Surrogate-model predictions

estimated r2SCAN+rVV10 gives Immm Ti$_{3}$B$_{4}$ (001) on a P4$_{1}$32 Ta$_{3}$Al$_{2}$C (100) substrate a work of separation of 4.51 J/m2.